crystal, symmetry, theory, result
MgZnSe2, R3m, ML-r2SCAN+rVV10, isochoric specific heat at 298 K 0.376 J/(g K)
Y₃W₅N₁₂, Ia-3d, ML-r2SCAN+rVV10, unscreened plasma energy of free electrons 1.67 eV
Y₂CoTi₂N₅, Immm, ML-DFT-r2SCAN, zero point energy 65.1 meV/atom
BaAl₂Si₂O₇F₂, R3, ML-r2SCAN shifted to the HSE06 gap, direct absorption at 589 nm 0.0 per μm